Surrogate-model predictions

GdSb(100) (Fm3̄m) with a Mo₃B₂(201) (P4/mbm) overlayer by ML-estimated r2SCAN+rVV10 => ideal work of separation (W_sep) 2.5 J/m^2
Co(0001) (P6₃/mmc) with a Hf(101̄0) (P6₃/mmc) overlayer by ML-estimated r2SCAN+rVV10 => ideal work of separation (W_sep) 4.2 J/m^2
TiAl(110) (P4/mmm) with a TiRu(100) (Pm3̄m) overlayer by ML-estimated r2SCAN+rVV10 => ideal work of separation (W_sep) 5 J/m^2
BPO₄(100) (I4̄) with an In(110) (I4/mmm) overlayer by ML-estimated r2SCAN+rVV10 (remark: this method failed a lab check: work of separation) => ideal work of separation (W_sep) 0.3 J/m^2
Rb₂Te(110) (Fm3̄m) with a MgSe(100) (Fm3̄m) overlayer by ML-estimated r2SCAN+rVV10 => ideal work of separation (W_sep) 0.3 J/m^2
IrO₂(110) (P4₂/mnm) with a TbHg(100) (Pm3̄m) overlayer by ML-estimated r2SCAN+rVV10 => ideal work of separation (W_sep) 5.8 J/m^2
Mo(110) (Im3̄m) with a TaNi₃(001) (Pmmn) overlayer by ML-estimated r2SCAN+rVV10 => ideal work of separation (W_sep) 4.9 J/m^2
PtF₄(010) (Fdd2) with an YB₁₂(111) (Fm3̄m) overlayer by ML-estimated r2SCAN+rVV10 (remark: this method failed a lab check: work of separation) => ideal work of separation (W_sep) 4.3 J/m^2
Fm-3m Pd(111) on I4/mcm TiSb2(110) by ML-estimated r2SCAN+rVV10 => ideal work of separation (W_sep) 3.6 J/m^2
Fm-3m Au(100) on I-42d CuInTe2(001) by ML-estimated r2SCAN+rVV10 (remark: this method failed a lab check: work of separation) => ideal work of separation (W_sep) 1.4 J/m^2
Sc₄C₃(110) (I4̄3d) with a GeS(001) (Pnma) overlayer by ML-estimated r2SCAN+rVV10 => ideal work of separation (W_sep) 2.5 J/m^2
LaVO₄(010) (P2₁/c) with a TaAs₂(201̄) (C2/m) overlayer by ML-estimated r2SCAN+rVV10 (remark: this method failed a lab check: work of separation) => ideal work of separation (W_sep) 0.7 J/m^2